Neural-network predictions (not first-principles results)

ML-r2SCAN+rVV10 run on Bi2OS2(001) covered by BaH2(001) finished: interfacial dipole = -1.29 eV
ML-r2SCAN+rVV10 run on orthorhombic SrZrO3(001) covered by NbAs(101) finished: interfacial dipole = 1.57 eV